Bi2Hf2O5Se2 (space group I4/mmm) | ML-r2SCAN | dE_g/dP: 4 meV/GPa
titanium chromium silver telluride Ti₄Cr₃AgTe₁₄ (space group #160) | ML-r2SCAN+rVV10 | λ at the reflectance dip: 555 nm
orthorhombic V₃B₄(112)/cubic boron nitride (110) | ML-r2SCAN+rVV10 | shortest interfacial contact distance: 1.68 Å
calcium indium arsenide Ca₃In₂As₄ (space group #12) | ML-r2SCAN+rVV10 | valence band DOS mass: 0.65 m0
tantalum aluminum nitride Ta₃Al₂N (space group #213) | ML-r2SCAN | absorptive part of the interband relative permittivity at 1 eV: 40.6
cubic ZrRu(100)/cubic aluminum arsenide (110) stack | ML-r2SCAN+rVV10 with HSE06 band edges (remark: this method failed a lab check) | p-type Schottky barrier height: 1.12 eV
Ru2WAl (space group P4/mmm) | ML-r2SCAN | L* (CIELAB colour): 77.7
IrInCr4S8 (space group F-43m) | ML-r2SCAN | vibrational free energy at 100 K: 42.6 meV atom⁻¹
Nb-Au-Zn compound NbAuZn₂ (space group #123) | ML-r2SCAN | Debye temperature: 290 K
magnesium palladium copper silicide MgPdCuSi (space group #216) | ML-r2SCAN | μ_0M: 0.042 T
K-Au-Al compound KAu₄Al₂ (space group #140) | ML-r2SCAN | Fermi-level density of states g(E_F) in the presence of SOC: 0.311 per eV per atom
Sr6Sn2NPt (space group Fm-3m) | ML-r2SCAN+rVV10 | lowest plasmon energy: 6.1 eV
Ag12AlGe3 (space group P4/mmm) | ML-r2SCAN | volume-normalized absorption cross section of a small nanosphere in water (400–700 nm): 26.1 μm²/μm³
Cu3AlO3 (space group C2/c) | ML-r2SCAN | atomization energy per atom: 4.89 eV atom⁻¹
Ba-Pd-Zn compound BaPdZn₆ (space group #123) | ML-r2SCAN | Fermi-level density of states: 0.468 per eV per atom
Cs3Tl3In2Si3Se13S (space group P-1) | ML-r2SCAN+rVV10 shifted to the HSE06 gap | Abbe number V_d: 8.5